All results below come from a machine-learned surrogate that estimates what the named method would give; none is a calculation or measurement. Some random noise has been added.

The entry for the Al2GeV complex in silicon (remark: all defects neutral) records the ML-predicted HSE06 total cluster binding energy as about 3.0 eV.
Evaluating the trap binding energy (last interstitial only, all species neutral, positive if trapped) for the F interstitial added to the Bi4V cluster in silicon with ML-predicted HSE06 gives 0.3 eV.
If ML-predicted r2SCAN is used for Sn occupying one Si site at the Er (hcp)/Si(111) interface (remark: an idealized interface), the resulting solute segregation energy (energy with the dopant at its preferred interface site less that with it in the semiconductor) is -0.4 eV.
For reference, the ML-predicted r2SCAN dopant segregation energy (positive if the dopant prefers the semiconductor interior to every interface site) for an interface between amorphous Y0.8Sr0.2O1.4 and Si(001) containing the Cu interstitial (remark: an idealized interface; a learned potential made the glass) is -0.08 eV.
For SnO with substitutional Br on the O site sitting right next to a single Zn interstitial, the binding energy (energy released when two neutral defects form a neutral pair) at the ML-predicted HSE06 level of theory is -0.1 eV.
Modelling an interstitial Cl atom and Si substituting for As on neighbouring sites in InGaAs2 (P-4m2) with ML-predicted HSE06, one finds that the neutral-pair binding energy (positive when the pair is more stable than its separate neutral parts) is 0.6 eV.
